A fitted model's guesses for known or invented materials.

KBi2Au2BrO8 (C2) | ML-DFT (r2SCAN) | mh 3.0 m_0
lithium manganese platinum oxide Li4MnPtO6 (#5) | ML-r²SCAN+U | mh 4 m_0